# ML estimates for possibly hypothetical materials (not first-principles results)

[ML-DFT (r2SCAN)] YGaB₂N₄(111̄) slab [C2, monoclinic]: IP = 4.55 eV
[ML-r²SCAN+rVV10] PtTeI2 [P21/m], (100) surface: IP = 5.72 eV